Machine-learning estimates for real and hypothetical materials (not simulated directly).

orthorhombic Rh2 Sc1 Te3 [Fmmm] by ML-DFT (r2SCAN) → modulus of elasticity in shear 29 GPa